Estimates, from a fitted model

# ML-estimated Debye temperature [K]; ML-estimated thermal expansion coefficient α [10⁻⁶/K]; ML-estimated highest optical mode frequency [cm⁻¹]; ML-estimated T_m [kelvin]; ML-estimated indentation hardness [GPa]
Co2Lu3Sb3 | 260, 11.4, 228, 1715, 4.99
Cd2CuO6S | 331, 8.4, 1197, 1238, 4.45
As3Te3Y | 199, 14.6, 231, 1017, 1.74
ClYb2 | 172, 25.7, 155, 1238, 1.12
NbScTa | 205, 7.0, 257, 1942, 2.99
CrGe0.4P0.6S4 | 286, 11.4, 579, 1125, 3.55
AsAu5P2 | 151, 15.1, 344, 895, 2.34
KBeCl3 | 217, 35.6, 610, 613, 0.72